{"formula": "a-In₀.₅₆Al₀.₂₁W₀.₁₂Zn₀.₁₁O₁.₆₂₅", "xc": "ML-r²SCAN+rVV10", "remark": "a learned potential made the glass", "formation energy per atom [eV per atom]": -2.13}
{"formula": "amorphous W14Sb4Te78S4", "xc": "ML-r²SCAN+rVV10", "remark": "a learned potential made the glass", "formation energy per atom [eV per atom]": 0.01}